# Neural-network predictions for known or invented materials (not calculations)

According to ML-r2SCAN with HSE06 band edges, interstitial H in Cu2InAlS4 (space group I-42m) (in the growth that favours it most) (remark: further charges may be stable) has a formation energy with the Fermi level at midgap of 1.71 eV.